Estimated by a model fitted to DFT

ML-estimated HSE06 predicts that a nearest-neighbor B_C–F_i pair in 4H-carborundum (remark: shallow levels aren't counted) has a (0/-2) level's depth below the conduction band minimum of 1.07 eV.
ML-estimated HSE06 predicts that a nearest-neighbor Fe_Hf–Hf_i pair in hafnium(IV) silicate (I41/amd) (remark: shallow levels aren't counted) has a (+3/+2) level's depth below the conduction band minimum of 4.45 eV.
ML-HSE06 predicts that a nearest-neighbor Ti_Ge–Zn_Ge pair in diamond-cubic germanium (remark: shallow levels aren't counted) has a (-1/-2) level's depth below the conduction band minimum of 0.54 eV.
estimated HSE06 gives a nearest-neighbor Na_Zr–S_O pair in baddeleyite (zirconium oxide) (remark: shallow levels aren't counted) a (+5/+3) level's depth below the conduction band minimum of 4.1 eV.